K2TlScBr6 (Cmc2_1) by ML-r2SCAN+rVV10 → electron band mass 4.6 m₀
CsKSnO3 (010) (Cmcm), from the bulk band edges by ML-r2SCAN → ionization potential 3.54 eV
Ag3Pt electrode on a-Al2O3 by ML-r2SCAN (remark: a learned potential made the glass) → unrelaxed work of separation 0.70 J m⁻²
ordered LiIn0.75Ga0.25Hg2S4 (Pc) by ML-r2SCAN and r2SCAN+rVV10 → high-frequency dielectric constant ε∞ 6.30
Y2MgSe4 (Pnma), (101) surface by ML-r2SCAN+rVV10 → surface energy γ 0.77 J m⁻²
Zn(0001)/HfO2(101) (tetragonal zirconia structure) by ML-r2SCAN+rVV10 with HSE06 band edges → ΦBn 1.95 eV
a-In16.3Sn14.5Ga6.3O62.9 by ML-r2SCAN+rVV10 (remark: a learned potential made the glass) → mass density 6.55 g/cc
KCdI2F (P2_1/m) by ML-r2SCAN+rVV10 → hole effective mass 1.54 m₀
Rb3K3Bi2 (Fmmm) by ML-r2SCAN+rVV10 → modulus of rigidity 6.2 GPa
TaAuAl (101) (I4mm) by ML-r2SCAN → work function 4.43 eV
ML Bi2Te3 in contact with AuIn2(111) by ML-r2SCAN+rVV10 with HSE06 band edges (remark: this method failed a lab check) → ΦBn -0.75 eV
Sr3Ge2 (10-11) (R-3m) by ML-r2SCAN → surface energy γ 0.54 J m⁻²
crystalline Ta3InRe4 electrode on a-HfO2, with 4.5 O/nm² at the interface by ML-r2SCAN (remark: a learned potential made the glass; this method failed a lab check) → effective work function (EWF) 4.24 eV
interface of CaHfO3 with KTa0.25Nb0.75O3 on La0.5Y0.5Ga0.75In0.25O3(001) by an ML model of a dielectric-dependent hybrid + spin-orbit coupling (remark: this method failed a lab check) → Ev(CaHfO3) - Ev(KTa0.25Nb0.75O3) -0.25 eV
a-Si–Zr–O–N (36 at.% Si, 5.4 at.% Zr, 10.6 at.% O and 48.1 at.% N) by ML-r2SCAN+rVV10 (remark: a learned potential made the glass) → E_form -1.45 eV per atom
BaLaLiS3 (Pnma) by ML-r2SCAN → isotope-pure κph at T = 300 K, averaged over directions (BTE, r2SCAN) 2.20 W/m-K
Al4Ga2Ni3I24 (P21/c) by ML-r2SCAN → ε_elec from r2SCAN 4.33
Ag24TaO4(PO4)7 (I23) by ML-HSE06 → high-frequency dielectric constant ε∞ 4.10
interface of LaScO3 with Ba0.5Pb0.5ZrO3 on Sr0.5Pb0.5Sn0.75Ti0.25O3(001) by an ML model of a dielectric-dependent hybrid + spin-orbit coupling (remark: this method failed a lab check) → Ec(Ba0.5Pb0.5ZrO3) - Ec(LaScO3) -1.57 eV
BaY2CaO5 (Immm) by ML-r2SCAN+U (remark: without LO-TO splitting) → top zone-centre optical mode 656 cm-1
La2Li7In12 (11-21) (P-6) by ML-r2SCAN → surface energy γ 0.68 J m⁻²
Hf2Si (001) (I4/mcm) by ML-PBEsol → surface energy γ 2.48 J m⁻²
RuAl3 (P63/mmc) by ML-r2SCAN → orientation-averaged linear expansion coefficient α(300 K) 8.3 10⁻⁶/K
La2Ag2O2TeSe (P4mm), N_Se, in the growth that favours it most by ML-r2SCAN with HSE06 band edges (remark: further charges may be stable) → formation energy ΔEf with the Fermi level at the center of the bandgap 4.14 eV